README: all listed values are machine-learned estimates of what the stated method would give and should not be cited as calculations or measurements. Some random noise has been added.

The ML-r2SCAN functional places the interfacial segregation energy for Co at an interstitial site placed at the Tl-on-SiGe(110) interface (remark: an idealized interface) at about -1.0 eV.
In ML-r2SCAN, the bulk-to-interface transfer energy (dopant energy at the best interface site minus that in the semiconductor) associated with interstitial Zr placed at the amorphous Ga2O3-on-Ge(001) interface (remark: an idealized interface; a learned potential made the glass) is -6.48 eV.
The ML-r2SCAN best-site segregation energy (interface minus semiconductor interior) for one C atom in an interstitial position at the interface of Be on Si(110) (remark: an idealized interface) is -3.08 eV.
Note on an interface between Mo (bcc) and Ge(110) containing Si occupying one Ge site (remark: an idealized interface): minimum segregation energy (interface minus semiconductor interior, at the most favourable site) with ML-r2SCAN is -0.7 eV.
ML-r2SCAN | Hf3Ge2 on Ge(110) with the Ta interstitial at the interface (remark: an idealized interface) | dopant segregation energy (positive if the dopant prefers the semiconductor interior to every interface site) | -3.6 eV
The ML-r2SCAN data give the energy of segregation (dopant at the optimal interface site minus dopant in the semiconductor) for the Cr_i defect at the interface of Si(001) with an overlayer of ScRh3 (remark: an idealized interface) as about -1.02 eV.
If ML-r2SCAN is used for the Au_i defect where Pt meets SiGe(110) (remark: an idealized interface), the resulting segregation energy (best interface site versus semiconductor bulk, negative values favour pile-up) is -2.7 eV.
Entry for C at a site normally held by Ge at the boundary between Ge(110) and a film of AuGa (remark: an idealized interface): ML-r2SCAN interface segregation energy (lowest-energy interface site minus semiconductor bulk site) = about -0.59 eV.
The entry for an interstitial B atom at the plane of contact between Cu and Si(001) (remark: an idealized interface) records the ML-r2SCAN dopant segregation energy as about -3.1 eV.
The bulk-to-interface segregation energy obtained with ML-r2SCAN for LaSi (FeB type) on Ge(110) with a single W interstitial at the interface (remark: an idealized interface) is -3.7 eV.
The best-site segregation energy (interface minus semiconductor interior) obtained with ML-r2SCAN for an interface between amorphous Zn0.7Zr0.3O1.3 and Si(001) containing an interstitial F atom (remark: an idealized interface; a learned potential made the glass) is -2.0 eV.
Q: What is the ML-r2SCAN interface segregation energy for an interface between Cr3Si (A15) and Si(110) containing Cl at an interstitial site (remark: an idealized interface)? A: -4.2 eV.
With exchange and correlation described by ML-r2SCAN, the bulk-to-interface transfer energy (dopant energy at the best interface site minus that in the semiconductor) for the Li_i defect at the interface of Pb on Si(001) (remark: an idealized interface) is -0.71 eV.
